Approximate values from a learned model for possibly hypothetical materials (not first-principles results).

BiAu2Y5 (I4/mcm, No. 140), neutral point defect V_Bi, Bi-rich | ML-r2SCAN | defect formation energy: 3.7 eV
Bi4Ni3MnY8B4 (I4/m, No. 87), neutral point defect V_Y, Y-rich | ML-r2SCAN | defect formation energy: 3.0 eV
vanadium digermanide (Cmcm, No. 63), neutral point defect Vac_V, V-rich | ML-r2SCAN | defect formation energy: 1.9 eV
Sr4LaTaO8 (Cmmm), neutral O vacancy, O-rich | ML-r2SCAN | defect formation energy: 6.5 eV
La5Ge3N (Pnma, No. 62), neutral point defect V_N, N-rich | ML-r2SCAN | defect formation energy: 3.3 eV
VAgRb2TeS3 (Cc, No. 9), neutral point defect Vac_Ag, Ag-rich | ML-r2SCAN+rVV10 | defect formation energy: 1.1 eV
Pb6TiSr4O12 (P41, No. 76), neutral point defect V_Sr, Sr-rich | ML-r2SCAN+rVV10 | defect formation energy: 7.5 eV
SnZnBaSe4 (Ama2, No. 40), neutral point defect V_Se, Se-rich | ML-r2SCAN+rVV10 | defect formation energy: 1.7 eV
Hf2AuAg3Tl4P8 (P222, No. 16), neutral point defect V_Ag, Ag-rich | ML-r2SCAN+rVV10 | defect formation energy: 0.7 eV
BaSrMgSiGeO7 (P21/m), neutral Si vacancy, Si-rich | ML-r2SCAN | defect formation energy: 13.0 eV
MgLi2SiSe4 (Pmn21, No. 31), neutral point defect V_Se, Se-rich | ML-r2SCAN+rVV10 | defect formation energy: 3.0 eV
Ga2Zr (Cmcm, No. 63), neutral point defect V_Zr, Zr-rich | ML-r2SCAN | defect formation energy: 2.8 eV